Approximate values from a learned model for possibly hypothetical materials (not calculations)

compound	space group	functional	result
CuC2P2O8	P2_1	ML-r²SCAN+U	estimated band gap 2.2 eV
Tl2Na3KSb2Te6	Cc	ML-r2SCAN	electronic permittivity 10